Surrogate-model predictions

## LiTl (110) [Pm-3m] on top of Sc2Te3 (001) [Fddd]
ML-estimated r2SCAN+rVV10 results
remark: this method failed a lab check: work of separation
work of separation (WoS): 0.82 J/m^2